{"formula": "In5IrCa", "sg": "P4/mmm", "xc": "ML-DFT (r2SCAN)", "bulk resistivity at room temperature [micro-ohm cm]": 15.3}
{"formula": "NiNbP", "sg": "Pnma", "xc": "ML-DFT (r2SCAN)", "bulk resistivity at room temperature [micro-ohm cm]": 35.2}